compound & symmetry & method & elastic constant (C13) [GPa] \\
\hline
C4H14N2O10S2V & P-1 & ML-r2SCAN+U & 23 \\
Y$_{6}$Mn$_{2}$C$_{3}$Se$_{4}$ & I4/m & ML-r2SCAN meta-GGA & 41 \\